K3LiAlZnH9 in No. 149
functional: ML-r2SCAN + spin-orbit coupling
r2SCAN gap with the coupling: 3.4 eV